Surrogate-model predictions

| formula | functional | remark | work of separation [J/m²] |
|---|---|---|---|
| film of Mn2Au(001) on PtSn(10-11) | estimated r2SCAN+rVV10 | - | 3.1 |
| film of TbTe(100) on LaOS(201) | estimated r2SCAN+rVV10 | this method failed a lab check: work of separation | 1.4 |
| film of SrNb4O6(001) on V3Sb(110) | estimated r2SCAN+rVV10 | - | 3 |
| Ia-3 In2O3(110) on P2/c MgWO4(110) | estimated r2SCAN+rVV10 | - | 2.2 |
| film of MnBi(10-10) on LuIr2(110) | estimated r2SCAN+rVV10 | - | 2.8 |
| film of Rb2TeCl6(110) on InGaAs2(100) [zincblende (110)] | estimated r2SCAN+rVV10 | - | 0.3 |
| film of Os(10-10) on NbAs(101) | estimated r2SCAN+rVV10 | - | 4.1 |
| film of Hf(0001) on Nb5Se4(110) | estimated r2SCAN+rVV10 | - | 2.6 |
| film of Ta(110) on Na2O(111) | estimated r2SCAN+rVV10 | this method failed a lab check: work of separation | 0.5 |
| film of TmMg(110) on Pt2Si(101) | estimated r2SCAN+rVV10 | - | 3.7 |
| film of Ba3SnO(100) on NbRh3(100) | estimated r2SCAN+rVV10 | - | 2.6 |
| RuAl(110) on CaCO3(10−14) (calcite structure) | estimated r2SCAN+rVV10 | this method failed a lab check: a work of adhesion's change between two substrates | 0.7 |
| film of Hf5Si3(10-10) on ScB12(100) | estimated r2SCAN+rVV10 | - | 4.6 |
| Fm-3m SrF2(111) on Immm Rb2PtS2(011) | estimated r2SCAN+rVV10 | - | 0.3 |
| film of LaN(100) on ScN(100) | estimated r2SCAN+rVV10 | - | 0.8 |
| film of YCu5(10-10) on Ti2AlN(0001) | estimated r2SCAN+rVV10 | - | 3.6 |
| Pm-3m MgAu(111) on F-43m GaAs(111)B | estimated r2SCAN+rVV10 | this method failed a lab check: work of separation | 1.6 |
| film of NbTe4(110) on Pt3Si(10-1) | estimated r2SCAN+rVV10 | - | 1.2 |
| Fm-3m Al(100) on Im-3m K(110) | estimated r2SCAN+rVV10 | - | 0.8 |
| film of IrGe(101) on WC(10-10) | estimated r2SCAN+rVV10 | - | 3.5 |
| film of Tb(0001) on ScCl3(0001) | estimated r2SCAN+rVV10 | this method failed a lab check: work of separation | 0.9 |
| film of Fe2B(101) on Fe(110) | estimated r2SCAN+rVV10 | - | 4.5 |
| film of GaP(100) on AlGaAs2(100) [zincblende (110)] | estimated r2SCAN+rVV10 | - | 1.1 |
| I4/mmm La2BiO2(101) on Cmcm ZrSi2(010) | estimated r2SCAN+rVV10 | - | 1.9 |
| film of YSi(001) on YPd3(110) | estimated r2SCAN+rVV10 | - | 3.4 |
| F-43m ScNiSb(110) on I-42d CdSnAs2(101) | estimated r2SCAN+rVV10 | - | 1.6 |
| film of Nb3Se4(10-10) on Sr3SiO(100) | estimated r2SCAN+rVV10 | this method failed a lab check: work of separation | 1.2 |
| film of CoGa(110) on ZrTe3(001) | estimated r2SCAN+rVV10 | - | 1.5 |
| film of VRh3(100) on TlBr(110) | estimated r2SCAN+rVV10 | this method failed a lab check: work of separation | 1.5 |
| film of Nb5Si3(110) on GaF3(01-12) | estimated r2SCAN+rVV10 | this method failed a lab check: work of separation | 1.9 |
| film of Si(111) on RbHoSe2(10-14) | estimated r2SCAN+rVV10 | - | 1 |
| film of Lu(0001) on Na2Se(111) | estimated r2SCAN+rVV10 | this method failed a lab check: work of separation | 0.6 |